# Output of a DFT surrogate (not first-principles results)

ML-r2SCAN meta-GGA run on glassy iron-molybdenum-boron (40 at.% Fe, 14 at.% Mo and 46 at.% B) (remark: a learned potential made the glass; the modulus is about 15% above a fully relaxed glass's) finished: Young's modulus = 236 GPa
ML-r2SCAN+rVV10 run on amorphous Ti38K23Zn22Si17 oxide (remark: a learned potential made the glass) finished: Young's modulus = 62 GPa
ML-r2SCAN+rVV10 run on amorphous Ta50Zr45Ba5 oxide (remark: a learned potential made the glass) finished: Young's modulus = 106 GPa
ML-r2SCAN+rVV10 run on amorphous C21Sn46N23B10 at 2.286 g/cm³ (remark: a learned potential made the glass) finished: Young's modulus = 85 GPa
ML-r2SCAN+rVV10 run on glassy B17.4Ta11.7Nb4.4O66.4 (remark: a learned potential made the glass) finished: Young's modulus = 62 GPa
ML-r2SCAN+rVV10 run on non-crystalline iron (2.869 g/cc) (remark: a learned potential made the glass) finished: Young's modulus = 268 GPa
ML-r2SCAN+rVV10 run on amorphous Sn75W17In8 oxide (remark: a learned potential made the glass) finished: Young's modulus = 108 GPa
ML-r2SCAN+rVV10 run on glassy Ca17.7Ta17.3Si4.3O42.4N18.2 (remark: a learned potential made the glass) finished: Young's modulus = 93 GPa
ML-r2SCAN meta-GGA run on non-crystalline nickel-iron-cobalt (62 at.% Ni, 31 at.% Fe and 7 at.% Co) (remark: a learned potential made the glass; the modulus is about 15% above a fully relaxed glass's) finished: Young's modulus = 138 GPa
ML-r2SCAN+rVV10 run on amorphous P12As4Se84 (remark: a learned potential made the glass) finished: Young's modulus = 12.9 GPa
ML-r2SCAN+rVV10 run on amorphous Sb9In7Se65Te19 (remark: a learned potential made the glass) finished: Young's modulus = 18.7 GPa
ML-r2SCAN+rVV10 run on glassy Ta24.7Al5.4O69.9 (remark: a learned potential made the glass) finished: Young's modulus = 93 GPa